Estimates, from a fitted model

Columns: ML-estimated atomic volume [Å³]; ML-estimated bulk modulus [GPa]; ML-estimated thermal conductivity [W/(cm K)]; ML-estimated formation enthalpy [eV/at.]; ML-estimated Debye temperature θ_D [K]
Sr4O0.92S0.08I6 [P63mc] is 35.9 24 0.0054 -2.2 145
MoGe is 15.20 200 0.103 -0.20 483
K2AsI3F2 is 31.8 13 0.0062 -1.6 137
CaCuHo2O5 is 12.70 140 0.0256 -3.1 416
Ca3Te2O9 [P63/mmc] is 12.68 120 0.0326 -2.3 469
Hf9OMo4 is 18.91 150 0.104 -0.51 235
P4Se3Br2 [P-1] is 27.2 14 0.0177 -0.25 164
KC4O4S3H2 is 14.58 14 0.0168 -0.71 246
AgPC2N2Cl2F6 is 16.97 9 0.0082 -1.2 157
Ag0.99Na0.01InTe2 is 32.9 34 0.0155 -0.30 155
GdSnAg2 is 21.6 75 0.207 -0.45 198
NaYbAl4H16 is 11.66 23 0.0483 -0.20 417
ZnTe2PbO7 is 13.39 90 0.0172 -1.3 319
LiC8Cl2O2F6 [C2/m] is 13.68 11 0.0167 -1.0 214
Ni2C2H15O7N9 is 8.87 25 0.0183 -0.50 378
AgHg6H5 is 16.63 30 0.123 0.18 109
Sr3Cr2O9 is 14.18 64 0.0214 -2.6 350
K4In2Si8Se21 is 27.7 22 0.0073 -0.8 187
ZrBSeO4F5 is 14.05 24 0.0179 -2.5 281
SmV2CuO2F11 is 13.92 34 0.0119 -3.0 287
ZrP2C4N2Br2Se6 is 26.1 11 0.0188 -0.08 151
Rb2Cd2Cu3Au6Cl30 is 26.6 15 0.0077 -0.75 135
Cu3P2Pb3Mo0.4W0.6O14 is 13.58 64 0.0143 -1.7 295
NdAs2H2CO6 is 13.02 47 0.0154 -1.7 305
HfAg2Se3 is 22.9 49 0.00409 -0.78 163
In2YIO4 [P4/mmm] is 16.77 90 0.0281 -2.3 302
K3P2 is 30.7 21 0.0125 -0.53 244
NaMn1.34Sn0.66O4 is 11.36 110 0.0294 -2.0 464
PrCs2H4C6O7 [C2/c] is 14.19 25 0.0145 -1.3 240
Cu6H15C6S5Cl [P-1] is 12.06 19 0.0152 -0.08 284
LaAlTeO6 [P-3] is 12.82 140 0.050 -2.7 475
CaGe2Pt2 is 18.44 120 0.195 -0.79 195